Output of a DFT surrogate for real and hypothetical materials.

ML-r2SCAN+rVV10 run on Pt(001) in contact with RhSi(110) (remark: this method failed a lab check) finished: work of separation = 4.1 J/m²
ML-HSE06 + spin-orbit coupling run on GaSb0.4375As0.5625/ZnTe0.5625S0.4375, (001) orientation, at the in-plane lattice constant of GaAs0.375P0.625 (remark: this method failed a lab check) finished: electron barrier from the first layer into the second = 0.2 eV
ML-r2SCAN run on AgAlGe (F-43m) finished: shear modulus = 19 GPa
ML-r2SCAN+rVV10 run on Ta(110) in contact with NbN(110) (remark: this method failed a lab check) finished: work of separation = 4.4 J/m²
ML-HSE06 run on Th3Sb4 (I-43d) finished: electronic permittivity = 25
ML-r2SCAN with HSE06 band edges run on Pt2Te3/4H-SiC(0001) interface (remark: this method failed a lab check) finished: electron barrier = 1.1 eV
ML-r2SCAN+rVV10 with HSE06 band edges run on Fe(110) contact to ML Bi2Se3 (remark: this method failed a lab check) finished: electron barrier = -0.6 eV
ML-r2SCAN with hybrid band edges run on 4H-SiC channel with an a-Hf2Sc2O7 dielectric (remark: a learned potential made the glass; this method failed a lab check) finished: electron barrier = 0.7 eV
ML-r2SCAN+rVV10 run on GePO3F bilayer (remark: this method failed a lab check) finished: work of separation = 0.28 J/m²
ML-HSE06 run on CoFe3As4O16 (C2/m) finished: estimated band gap = 3.3 eV
ML-r2SCAN run on NaMgAg6 (Fm-3m), (111) surface finished: surface energy = 0.7 J/m²
ML-r2SCAN run on Pt3Pd3Ti2(112) (Pmmm) finished: adsorption energy of O by r2SCAN = -0.9 eV
ML-HSE06 + spin-orbit coupling run on GaAs/Hg0.3125Zn0.6875Se on InP(110) (remark: this method failed a lab check) finished: hole barrier from the first layer into the second = 0.7 eV
ML-r2SCAN run on Au3Al4Ba (Cmcm) finished: energy of formation = -0.6 eV per atom
ML-r2SCAN+U run on RuCoBa4O8 (Cmmm) finished: estimated band gap = 1.2 eV
ML-r2SCAN run on ZnCdGeS4 (I-4) finished: shear modulus = 22 GPa
ML-r2SCAN and r2SCAN+rVV10 run on VZrBa3Se6S (Pc) finished: electronic permittivity = 7.7
ML-r2SCAN run on AcY3P4 (Cmmm) finished: bulk modulus = 84 GPa
ML-r2SCAN run on Zr9GdAsO4 (Amm2) finished: energy of formation = -1.7 eV per atom
ML-r2SCAN with hybrid band edges run on GaAs channel with an a-Zn0.6Ho0.4O1.2 dielectric (remark: a learned potential made the glass; this method failed a lab check; 4f levels left out) finished: electron barrier = 0.4 eV
ML-r2SCAN run on Pd5HfSb2 (I4/mmm) finished: resistivity at 300 K = 39 μΩ cm
ML-r2SCAN run on InCoLa4Te (Cmcm), pair of Co_La and La_Co antisite defects, charge: 0 finished: energy to exchange two nearby atoms = 3.4 eV
ML-r2SCAN run on SnMgCa3 (Cmcm) finished: shear modulus = 21 GPa
ML-r2SCAN run on Mo2VZr7N9 (P2_1/m), neutral Va_N, N-rich limit finished: defect formation energy = 2.0 eV
ML-r2SCAN run on YGe3 (Cmcm) finished: bulk modulus = 80 GPa
ML-r2SCAN run on Nb6Pb7O21 (R-3), neutral Vac_O, O-rich limit finished: defect formation energy = 4.5 eV
ML-BEEF-vdW, on RPBE's structures run on SrKP3O9(100) (P-1) finished: adsorption energy of H by BEEF-vdW = 1.7 eV
ML-r2SCAN run on Ga solute in Al at 850 K finished: free energy of segregation to grain boundaries = -0.2 eV
ML-r2SCAN run on V2YRb3O8 (P-3m1) finished: estimated band gap = 3.9 eV
ML-r2SCAN run on NiV on amorphous SiO2 (remark: a learned potential made the glass; this method failed a lab check) finished: effective work function = 4.2 eV
ML-HSE06 run on Sn3In2Se7 (P2_1/m) finished: estimated band gap = 0.3 eV
ML-r2SCAN+rVV10 run on amorphous Al39Si35B26 oxide (remark: a learned potential made the glass) finished: Young's modulus = 70 GPa